A machine-learned model estimated all of the following values to approximate the stated functional; they are not calculations or measurements. Some random noise has been added.

At the estimated hybrid DFT (HSE06) level, the Eb (positive if bound) for neutral defects for the C_i–Vac_Sr pair in tetragonal SrTiO3 (I4/mcm) is 2.6 eV.
The value we adopt for the estimated DFT (r2SCAN) interfacial segregation energy of one Al atom in place of a host Si atom at the buried interface of CoSi₂-covered SiGe(110) (remark: an idealized interface) is about -0.43 eV.
Turning to a monovacancy with four C substituted in its first shell in Si-I after capturing Ag at an interstitial site, the estimated hybrid DFT (HSE06) capture energy (drop in energy on adding one neutral interstitial to the neutral cluster) amounts to about 4.1 eV.
In this work, the work of separation for the Mo(110)/β-gallia-structured Ga₂O₃(100) boundary decorated with N at an areal density of 12.8 nm^-2 (remark: not checked against measurements) at the estimated DFT (r2SCAN) level is 0.66 J m-2.
In the estimated hybrid DFT (HSE06) description of the Cr(i)-Mg(Si) complex in zinc blende SiGe (an ordered alloy), the E_bind for neutral defects (> 0 is attractive) is 1.7 eV.
Estimated hybrid DFT (HSE06) | an interstitial Hf atom next to a substitutional Hf dopant in elemental silicon-I | pair binding energy for neutral defects (> 0 is attractive) | about 1.2 eV
In the estimated DFT (r2SCAN) description of CuZn(110)/GaN(101̄0) with 3.0e14 atoms/cm² of Cl between film and substrate (remark: not checked against measurements), the separation energy per unit area (after relaxation, impurity kept on the side that minimizes the energy) is about 0.7 J m-2.
Density functional theory with estimated hybrid DFT (HSE06) puts the binding energy (positive if they attract) (between neutral defects) for interstitial C next to interstitial Co in alpha-quartz GeO2 (P3121) at 4.0 eV.
The estimated DFT (r2SCAN) interface segregation energy (referenced to the dopant inside the semiconductor, negative if the best interface site attracts it) for P at a site normally held by Ge at the interface between Ni₂Ga₃ and Ge(001) (remark: an idealized interface) is -1.0 eV.
Turning to the Cu–Pd complex (Cu_i–Pd_Si) in zinc-blende SiGe (an ordered alloy), the estimated hybrid DFT (HSE06) binding energy (> 0 is attractive) for neutral defects amounts to 1.94 eV.
